Compound, Space group, Method, Static relative permittivity
TlNdW2O8, #12, ML-r2SCAN, 17.4
Ti3TaB3O13, R3, ML-r2SCAN, 19.8
NaBiSeS, #12, ML-r2SCAN, 54.0
Ga6CuAs2P2AuS4, #6, ML-r2SCAN, 13.2
Th2Tl5At2Br13, #15, ML-r²SCAN and r²SCAN+rVV10, 12.9
Ba18NiTi8O36, #69, ML-r2SCAN, 38.9
FeTaO4, #12, ML-r2SCAN, 18.3
CaGaSiO4F, #15, ML-r2SCAN, 10.9